Estimates for ideal, clean interfaces

Compound; Theory; Remark; Work of separation (WoS) [J/m²]
cubic LuMg(100)/hexagonal AlN(10-10) interface; surrogate r²SCAN+rVV10; this method failed a lab check: work of separation; 2.48
fcc Ag(111)/fcc Pt(110) interface; surrogate r²SCAN+rVV10; -; 3.08
bcc W(110)/cubic LiZn(100) interface; surrogate r²SCAN+rVV10; -; 2.86
hexagonal K3As(0001)/monoclinic ScAl3N4(010) [wurtzite (11-20)] interface; surrogate r²SCAN+rVV10; -; 0.79